These calculated values have been blurred a little, so none is exact

Task: estimate the approximate HSE result for interstitial tungsten diffusion in monoclinic ZrO2 (P2_1/c) (6+ charge state) (remark: r2SCAN's barrier changed by -0.81 eV from the smaller supercell to the larger, so it may not be converged in the cell's size; The r2SCAN search in 96 sites also met a path whose top is at only about 2.0 eV).
Answer: ΔE_m ([1 0 1] direction) 1.92 eV

Q: What does approximate HSE give for interstitial gold diffusion in zinc blende CdTe (F-43m) (1+ charge state)?
A: The 3D migration barrier is 0.1 eV.

Task: estimate the approximate HSE result for N on O's site next to Ta on Sn's site in rutile SnO2 (P42/mnm).
Answer: binding energy E_b for neutral defects (> 0 is attractive) 0.91 eV

Q: What does approximate HSE give for a complex of an arsenic-for-silicon substitution and a vacant silicon site (As_Si–Va_Si) in α-quartz SiO2 (remark: As_Si–v_Si(+1) may not be converged)?
A: The (+/0) CTL above the VBM is 2.72 eV.